Machine-learning estimates, not calculations

estimated HSE06 run on alpha-quartz SiO2 (P3221), As on Si's site next to Sr on Si's site (remark: shallow levels aren't counted) finished: (0/-) thermodynamic transition level above the valence band edge = 2.41 eV
surrogate HSE06 run on GaSb, tin interstitial migration, charge state +2 finished: migration barrier = 1.19 eV